Regarding Ba3Al2(PS4)4, its ML-estimated band gap is 3.47 electron volts. Regarding AgI0.9Cl0.1, its ML-estimated C_12 is 21.1 gigapascals. Regarding Ti3Si (Pm-3n), its ML-estimated a-axis lattice constant is 0.589 nm. Regarding niobium cobalt nickel antimonide (Nb0.85Co0.85Ni0.15Sb), its ML-estimated lattice part of the thermal conductivity is 6.7 W/(m K). Regarding strontium niobium oxide (Sr3Nb2O8), its ML-estimated atomic volume is 15.7 Å^3. Regarding Sc2(MoO4)3, its ML-estimated band gap is 4.79 electron volts. Regarding Ce2Ag3C4ClO12, its ML-estimated atomic volume is 12.0 Å^3. Regarding Mg2.55Cd0.45Nd0.995As0.995Te0.01 [P-3m1, no. 164], its ML-estimated lattice parameter c is 6.2 Å.